Estimates for ideal, clean interfaces

crystal & functional & remark & result \\
\hline
CoSi$_2$(110) on ZrMo$_2$(111) & estimated r2SCAN+rVV10 & - & separation work 4.6 J m⁻² \\
WSi$_2$(110) on YbSi$_2$(10$\bar{1}$1) & estimated r2SCAN+rVV10 & - & separation work 2.25 J m⁻² \\
Fm-3m ErAs(100) on P6/mmm YCu5(10-10) & estimated r2SCAN+rVV10 & - & separation work 1.91 J m⁻² \\
V(110) on Cu2O(111) (cuprite structure) & estimated r2SCAN+rVV10 & this method failed a lab check: a work of adhesion's change between two substrates & ideal work of separation (W$_{sep}$) 4.11 J m⁻² \\
Mo(100) on AgSbF$_6$(100) & estimated r2SCAN+rVV10 & this method failed a lab check: work of separation & separation work 2.76 J m⁻² \\
PtGe$_2$(010) on RhTe(10$\bar{1}$0) & estimated r2SCAN+rVV10 & - & separation work 1.74 J m⁻² \\
Au(001)–CaWO$_4$(112) interface & estimated r2SCAN+rVV10 & this method failed a lab check: a work of adhesion's change between two substrates & ideal work of separation (W$_{sep}$) 0.63 J m⁻² \\
P42/mnm CoGa3(001) on F-43m AlP(100) & estimated r2SCAN+rVV10 & this method failed a lab check: work of separation & separation work 1.86 J m⁻² \\
La$_2$BiO$_2$(101) on Ta$_2$Si(101) & estimated r2SCAN+rVV10 & - & separation work 1.88 J m⁻² \\
Hf$_2$Si(211) on NiAs(10$\bar{1}$1) & estimated r2SCAN+rVV10 & - & separation work 3.57 J m⁻² \\
Cmc21 Ag2GeS3(110) on F-43m CdTe(100) & estimated r2SCAN+rVV10 & - & separation work 0.67 J m⁻² \\
Pnma TiSi(110) on Pm-3m YZn(100) & estimated r2SCAN+rVV10 & - & separation work 2.81 J m⁻² \\
P-3m1 Co2AlSi2(0001) on Pm-3n Nb3Sn(111) & estimated r2SCAN+rVV10 & - & separation work 3.76 J m⁻² \\
In(110) on V(110) & estimated r2SCAN+rVV10 & - & separation work 2.7 J m⁻² \\
Sr$_2$B$_2$O$_5$(001) on PtO$_2$(100) & estimated r2SCAN+rVV10 & - & separation work 1.2 J m⁻² \\
I4/mmm Pt2Si(101) on P4/mmm CuAu(001) & estimated r2SCAN+rVV10 & - & separation work 3.21 J m⁻² \\
NbIr$_3$(110) on ScPt(110) & estimated r2SCAN+rVV10 & - & separation work 4.43 J m⁻² \\
rhombohedral LiCoO2(0001) on a HfO2(011) [Pbca] substrate & estimated r2SCAN+rVV10 & - & separation work 1.85 J m⁻² \\
Cmcm Pd3Te2(021) on P6/mmm BaAg5(0001) & estimated r2SCAN+rVV10 & - & separation work 1.81 J m⁻² \\
Pd$_2$Si(11$\bar{2}$1) on Nb(111) & estimated r2SCAN+rVV10 & - & separation work 3.84 J m⁻² \\
R32 Ni3Se2(10-11) on C2/m NbSb2(20-1) & estimated r2SCAN+rVV10 & - & separation work 0.91 J m⁻² \\
TiAl(101)–YVO$_4$(100) interface & estimated r2SCAN+rVV10 & this method failed a lab check: a work of adhesion's change between two substrates & ideal work of separation (W$_{sep}$) 1.6 J m⁻² \\
Sb$_2$Te$_3$(0001) on Ba$_3$V$_2$O$_8$(0001) & estimated r2SCAN+rVV10 & - & separation work 0.26 J m⁻² \\
Fm-3m Cu(100) on Fm-3m PtSn2(111) & estimated r2SCAN+rVV10 & - & separation work 1.9 J m⁻² \\